Predictions of a model fitted to DFT for materials that may not exist:

[ML-r2SCAN+rVV10 and r2SCAN] monoclinic K1 Po1 Rb1 Se4 (Cm): largest longitudinal piezoelectric charge coefficient = 15.4 pC/N
[ML-r2SCAN+U and HSE06] tetragonal erbium indium oxide ErInO4 (I4_122): largest longitudinal piezoelectric charge coefficient = 0.0 pC/N
[ML-DFT-r2SCAN] BaCaPdS3 (Imm2): largest longitudinal piezoelectric charge coefficient = 6.3 pC/N
[ML-DFT-r2SCAN] triclinic barium tin phosphide BaSn7P10 (P1): largest longitudinal piezoelectric charge coefficient = 7.9 pC/N
[ML-r2SCAN+U and HSE06] monoclinic Cu7 Mo1 O10 Sb1 (Pc): largest longitudinal piezoelectric charge coefficient = 7.0 pC/N
[ML-DFT-r2SCAN] tetragonal copper barium titanium sulfide Cu2BaTiS4 (I-42m): largest longitudinal piezoelectric charge coefficient = 4.3 pC/N
[ML-DFT-r2SCAN] KYSiS4 (P21): largest longitudinal piezoelectric charge coefficient = 5.9 pC/N
[ML-DFT-r2SCAN] monoclinic Na2 S1 Se3 Y2 (Cm): largest longitudinal piezoelectric charge coefficient = 2.2 pC/N
[ML-DFT-r2SCAN] NiSeS (P213): largest longitudinal piezoelectric charge coefficient = 1.4 pC/N
[ML-DFT-r2SCAN] MgCN2 (I-42d): largest longitudinal piezoelectric charge coefficient = 6.7 pC/N
[ML-DFT-r2SCAN] BaSi7P10 (P1): largest longitudinal piezoelectric charge coefficient = 3.4 pC/N
[ML-DFT-r2SCAN] AcLaV4O13 (P213): largest longitudinal piezoelectric charge coefficient = 1.9 pC/N
[ML-DFT-r2SCAN] monoclinic Ag4 Ge2 S7 Zn1 (Cc): largest longitudinal piezoelectric charge coefficient = 9.0 pC/N
[ML-r2SCAN+rVV10 and r2SCAN] tetragonal rubidium aluminum telluride RbAlTe2 (I-42d): largest longitudinal piezoelectric charge coefficient = 7.9 pC/N
[ML-DFT-r2SCAN] Be3GaRhS2O12 (P3): largest longitudinal piezoelectric charge coefficient = 2.1 pC/N
[ML-PBEsol+U] triclinic F9 Fe1 Pu3 Rh1 S1 (P1): largest longitudinal piezoelectric charge coefficient = 7.2 pC/N
[ML-DFT-r2SCAN] trigonal Ca1 Ga1 Ge1 H1 (P3m1): largest longitudinal piezoelectric charge coefficient = 7.5 pC/N
[ML-DFT-r2SCAN] monoclinic Ba1 Bi1 Ca1 La1 O6 (Pc): largest longitudinal piezoelectric charge coefficient = 2.6 pC/N
[ML-DFT-r2SCAN] rhombohedral yttrium gallium oxide Y3GaO6 (R3m): largest longitudinal piezoelectric charge coefficient = 2.9 pC/N
[ML-r2SCAN and PBEsol+U] Y4NiOSe6 (P63mc): largest longitudinal piezoelectric charge coefficient = 6.9 pC/N
[ML-r2SCAN+rVV10 and HSE06] rhombohedral Cd1 Mg1 Se1 Te1 (R3m): largest longitudinal piezoelectric charge coefficient = 4.6 pC/N
[ML-r2SCAN+U and HSE06] trigonal Ba3 Nb1 O14 Sc3 Si2 (P321): largest longitudinal piezoelectric charge coefficient = 6.5 pC/N
[ML-DFT-r2SCAN] Fr2CaGaGeH3 (P2): largest longitudinal piezoelectric charge coefficient = 4.6 pC/N
[ML-DFT-r2SCAN] monoclinic H3 Na1 O6 S2 (Pc): largest longitudinal piezoelectric charge coefficient = 9.8 pC/N